Estimates from a network trained on simulations for possibly hypothetical materials:

ML-r²SCAN run on La2CPt4Si3 (No. 115) finished: product of bulk resistivity and mean free path (ρ0λ) along the optimal axis = 10.7 ×10⁻¹⁶ Ω m²
ML-r²SCAN run on AuPd4AgZnY (No. 189) finished: product of bulk resistivity and mean free path (ρ0λ) along the optimal axis = 14.3 ×10⁻¹⁶ Ω m²
ML-r²SCAN run on Ca8CdCo7O24 (calcium cadmium cobalt oxide) (No. 25) finished: product of bulk resistivity and mean free path (ρ0λ) along the optimal axis = 32.8 ×10⁻¹⁶ Ω m²
ML-r²SCAN run on Ni-Pt-Cu compound NiPt4Cu (No. 156) finished: product of bulk resistivity and mean free path (ρ0λ) along the optimal axis = 5.51 ×10⁻¹⁶ Ω m²
ML-r2SCAN+rVV10 run on Zn16SbRh7Se7S (No. 131) finished: product of bulk resistivity and mean free path (ρ0λ) along the optimal axis = 27.7 ×10⁻¹⁶ Ω m²
ML-r²SCAN run on Sr-Rh-Ir-Mg compound Sr2RhIrMg4 (No. 38) finished: product of bulk resistivity and mean free path (ρ0λ) along the optimal axis = 15.7 ×10⁻¹⁶ Ω m²
ML-r²SCAN run on ZnGe (P63/mmc) finished: product of bulk resistivity and mean free path (ρ0λ) along the optimal axis = 8.5 ×10⁻¹⁶ Ω m²
ML-r²SCAN run on Ba-Pd-In-Bi compound Ba2Pd3In4Bi (No. 115) finished: product of bulk resistivity and mean free path (ρ0λ) along the optimal axis = 15.9 ×10⁻¹⁶ Ω m²
ML-r²SCAN run on Ca-Rh-Sn compound Ca2Rh5Sn4 (No. 69) finished: product of bulk resistivity and mean free path (ρ0λ) along the optimal axis = 9.9 ×10⁻¹⁶ Ω m²
ML-r²SCAN run on Hf2MoSb (hafnium molybdenum antimonide) (No. 123) finished: product of bulk resistivity and mean free path (ρ0λ) along the optimal axis = 12.6 ×10⁻¹⁶ Ω m²
ML-r²SCAN run on Hf-Nb-Ir compound Hf16Nb5Ir24 (No. 139) finished: product of bulk resistivity and mean free path (ρ0λ) along the optimal axis = 9.6 ×10⁻¹⁶ Ω m²
ML-r²SCAN run on Sr2SnAlO6 (strontium tin aluminum oxide) (No. 156) finished: product of bulk resistivity and mean free path (ρ0λ) along the optimal axis = 38.7 ×10⁻¹⁶ Ω m²
ML-r²SCAN run on Mg-Pd-Zn compound Mg7Pd12Zn (No. 148) finished: product of bulk resistivity and mean free path (ρ0λ) along the optimal axis = 15.7 ×10⁻¹⁶ Ω m²
ML-r²SCAN run on Y-Ni-Au compound YNi3Au4 (No. 123) finished: product of bulk resistivity and mean free path (ρ0λ) along the optimal axis = 14.3 ×10⁻¹⁶ Ω m²
ML-r²SCAN run on Ag-Ga-Al compound Ag4GaAl2 (No. 156) finished: product of bulk resistivity and mean free path (ρ0λ) along the optimal axis = 11.4 ×10⁻¹⁶ Ω m²
ML-r²SCAN run on Cr6Sn15GeMo3As2 (P63/mcm) finished: product of bulk resistivity and mean free path (ρ0λ) along the optimal axis = 27.9 ×10⁻¹⁶ Ω m²
ML-r²SCAN run on Mg8Sb4PdAu7 (No. 25) finished: product of bulk resistivity and mean free path (ρ0λ) along the optimal axis = 15.7 ×10⁻¹⁶ Ω m²
ML-r²SCAN run on Ba-Sr-Be-Ni compound BaSrBe5Ni3 (No. 31) finished: product of bulk resistivity and mean free path (ρ0λ) along the optimal axis = 13.5 ×10⁻¹⁶ Ω m²
ML-r²SCAN run on SnCeOSe2 (No. 129) finished: product of bulk resistivity and mean free path (ρ0λ) along the optimal axis = 16.8 ×10⁻¹⁶ Ω m²
ML-r²SCAN run on Sr-Ni-Cu compound SrNiCu (No. 62) finished: product of bulk resistivity and mean free path (ρ0λ) along the optimal axis = 15.6 ×10⁻¹⁶ Ω m²
ML-r²SCAN run on Cr-Co-Ag compound Cr5CoAg6 (No. 71) finished: product of bulk resistivity and mean free path (ρ0λ) along the optimal axis = 16.0 ×10⁻¹⁶ Ω m²
ML-r²SCAN run on Ni-Rh-Li compound NiRhLi (No. 107) finished: product of bulk resistivity and mean free path (ρ0λ) along the optimal axis = 7.6 ×10⁻¹⁶ Ω m²
ML-r²SCAN run on MnCr2Pt2 (C2/m) finished: product of bulk resistivity and mean free path (ρ0λ) along the optimal axis = 16.3 ×10⁻¹⁶ Ω m²
ML-r2SCAN+rVV10 run on Mg5AlTe2 (magnesium aluminum telluride) (No. 139) finished: product of bulk resistivity and mean free path (ρ0λ) along the optimal axis = 19.6 ×10⁻¹⁶ Ω m²